Machine-learning estimates for possibly hypothetical materials

ML-r2SCAN with HSE06 band edges run on YGa2 on Si(001), with segregated Zr (remark: this method failed a lab check) finished: Schottky barrier Φn = 0.22 eV
ML-r2SCAN with HSE06 band edges run on RuO2 on 4H-SiC(000-1) (remark: this method failed a lab check) finished: Schottky barrier Φn = 1.96 eV
ML-r2SCAN with HSE06 band edges run on WIr contact on diamond (110) (remark: this method failed a lab check) finished: Schottky barrier Φn = 4.40 eV
ML-r2SCAN with HSE06 band edges run on RhPb₂ contact on GaP (100) (remark: this method failed a lab check) finished: Schottky barrier Φn = 1.35 eV